Surrogate-model predictions

| formula | theory | remark | result |
|---|---|---|---|
| cubic LaRh<sub>2</sub> (111)/cubic BaO (100) stack | ML-predicted r2SCAN+rVV10 | this method failed a lab check: work of separation | work of separation per unit area 1 J/m² |
| P63/mmc Be(10-10) on P6/mmm CoSn(0001) | ML-predicted r2SCAN+rVV10 | - | work of separation per unit area 4.2 J/m² |
| F-43m SiC(100) on Pbam PbZrO3(001) | ML-predicted r2SCAN+rVV10 | - | work of separation per unit area 3.4 J/m² |
| tetragonal Na<sub>2</sub>HgO<sub>2</sub> (001)/orthorhombic CaSO<sub>4</sub> (010) stack | ML-predicted r2SCAN+rVV10 | - | work of separation per unit area 0.4 J/m² |
| P42/n Hf3Ge(110) on Fm-3m CdF2(110) | ML-predicted r2SCAN+rVV10 | this method failed a lab check: work of separation | work of separation per unit area 3.7 J/m² |
| hexagonal MnBi (10-10)/cubic Sr<sub>3</sub>SnO (110) stack | ML-predicted r2SCAN+rVV10 | - | work of separation per unit area 0.9 J/m² |
| Be (0001) deposited on tugarinovite-type WO<sub>2</sub> (111) | ML-predicted r2SCAN+rVV10 | this method has passed no lab check, and failed one on pairs that react | interface separation energy 1.7 J/m² |
| cubic Pd<sub>3</sub>Sn (100)/orthorhombic PtGe<sub>2</sub> (110) stack | ML-predicted r2SCAN+rVV10 | - | work of separation per unit area 3.2 J/m² |
| tetragonal NbIr (110)/cubic HfC (100) stack | ML-predicted r2SCAN+rVV10 | - | work of separation per unit area 3.5 J/m² |
| orthorhombic SiS<sub>2</sub> (010)/cubic TbN (100) stack | ML-predicted r2SCAN+rVV10 | - | work of separation per unit area 0.3 J/m² |
| Im-3m Ta(110) on Pm-3m ScRh3(111) | ML-predicted r2SCAN+rVV10 | - | work of separation per unit area 5.1 J/m² |
| hexagonal Si<sub>3</sub>N<sub>4</sub> (11-20)/cubic LiAlGe (110) stack | ML-predicted r2SCAN+rVV10 | - | work of separation per unit area 2 J/m² |